Properties predicted by machine learning for known or invented materials

[ML-r2SCAN] Ca4La4Ti2Sn6GePt5 [Amm2]: volume-specific absorption cross-section σ_abs/V of a small sphere in H₂O (700–1350 nm) = 5.0 μm²/μm³